crystal; theory; remark; electron tunneling barrier [eV]
GaP covered by a-Zr0.6Ta0.4O2.2; ML-r2SCAN with hybrid band edges; "a learned potential made the glass; this method failed a lab check"; 0.84
amorphous Hf0.8Ti0.2O1.03Ga0.11 on GaN; ML-r2SCAN with hybrid band edges; "a learned potential made the glass; this method failed a lab check"; 1.05
GaN covered by a-Hf0.7Sn0.3O1.71N0.19; ML-r2SCAN with hybrid band edges; "a learned potential made the glass; this method failed a lab check"; 0.53
amorphous Sc0.7Si0.3O1.65 on InP; ML-r2SCAN with hybrid band edges; "a learned potential made the glass; this method failed a lab check"; 3.13
amorphous Hf0.7Ti0.3O1.35Ta0.34 on GaN; ML-r2SCAN with hybrid band edges; "a learned potential made the glass; this method failed a lab check"; 0.94
Si covered by a-AlDyO3; ML-r2SCAN with hybrid band edges; "a learned potential made the glass; this method failed a lab check; 4f levels left out"; 1.73
amorphous Al0.9B0.1O1.5 on 4H-SiC; ML-r2SCAN with hybrid band edges; "a learned potential made the glass; this method failed a lab check"; 1.11
Ge covered by a-Ta0.6Dy0.4O2.1; ML-r2SCAN with hybrid band edges; "a learned potential made the glass; this method failed a lab check; 4f levels left out"; 2.17
single-layer MoSe2 covered by a-AlTaO4; ML-r2SCAN with hybrid band edges; "a learned potential made the glass; this method failed a lab check"; 1.14
amorphous Hf0.6Y0.4O1.8 on 4H-SiC; ML-r2SCAN with hybrid band edges; "a learned potential made the glass; this method failed a lab check"; 0.59
amorphous Hf0.8Al0.2O1.9 on InAlAs2; ML-r2SCAN with hybrid band edges; "a learned potential made the glass; this method failed a lab check"; 1.93
InP covered by a-SiO1.45N0.36; ML-r2SCAN with hybrid band edges; "a learned potential made the glass; this method failed a lab check"; 4.09
single-layer MoS2 covered by a-B0.7Hf0.3O1.2N0.3; ML-r2SCAN with hybrid band edges; "a learned potential made the glass; this method failed a lab check"; 2.54
single-layer WSe2 covered by a-Zn0.8Sc0.2O1.5; ML-r2SCAN with hybrid band edges; "a learned potential made the glass; this method failed a lab check"; 0.31
amorphous Be0.6Sr0.4O1 on GaN; ML-r2SCAN with hybrid band edges; "a learned potential made the glass; this method failed a lab check"; 1.82
amorphous Ba0.6Si0.4O1.02N0.25 on GaN; ML-r2SCAN with hybrid band edges; "a learned potential made the glass; this method failed a lab check"; 1.48
GaSb covered by a-Si0.9Ca0.1O1.9; ML-r2SCAN with hybrid band edges; "a learned potential made the glass; this method failed a lab check"; 3.58
GaN covered by a-SmO0.6N0.6; ML-r2SCAN with hybrid band edges; "a learned potential made the glass; this method failed a lab check; 4f levels left out"; 0.23
InP covered by a-Hf0.6Ti0.4O2; ML-r2SCAN with hybrid band edges; "a learned potential made the glass; this method failed a lab check"; 1.82
4H-SiC covered by a-Sc2Si2O7; ML-r2SCAN with hybrid band edges; "a learned potential made the glass; this method failed a lab check"; 1.75
Ge covered by a-Zn0.6Ho0.4O1.2; ML-r2SCAN with hybrid band edges; "a learned potential made the glass; this method failed a lab check; 4f levels left out"; 1.18
Si covered by a-Ta0.7Zr0.3O2.35; ML-r2SCAN with hybrid band edges; "a learned potential made the glass; this method failed a lab check"; 0.74
amorphous Si0.6Zr0.4O1.71N0.19 on SiGe; ML-r2SCAN with hybrid band edges; "a learned potential made the glass; this method failed a lab check"; 2.25
InGaP2 covered by a-Sc2O3; ML-r2SCAN with hybrid band edges; "a learned potential made the glass; this method failed a lab check"; 1.85
amorphous Hf0.9Al0.1Te1.95 on monolayer WSe2; ML-r2SCAN with hybrid band edges; "a learned potential made the glass; this method failed a lab check"; 0.91
amorphous Ta0.9Sc0.1O2.4 on GaAs; ML-r2SCAN with hybrid band edges; "a learned potential made the glass; this method failed a lab check"; 1.22
single-layer WS2 covered by a-Al0.6Si0.4N1.13; ML-r2SCAN with hybrid band edges; "a learned potential made the glass; this method failed a lab check"; 1.26
amorphous Zn0.6C0.4O1.4 on GaN; ML-r2SCAN with hybrid band edges; "a learned potential made the glass; this method failed a lab check"; 1.56
Ge7Sn covered by a-Hf0.9Si0.1O2; ML-r2SCAN with hybrid band edges; "a learned potential made the glass; this method failed a lab check"; 3.23
Si covered by a-GaYO3; ML-r2SCAN with hybrid band edges; "a learned potential made the glass; this method failed a lab check"; 0.76
GaP covered by a-Pm2Zr2O7; ML-r2SCAN with hybrid band edges; "a learned potential made the glass; this method failed a lab check; 4f levels left out"; 1.19
amorphous Zr0.7La0.3O1.13N0.48 on SiGe3; ML-r2SCAN with hybrid band edges; "a learned potential made the glass; this method failed a lab check"; 1.53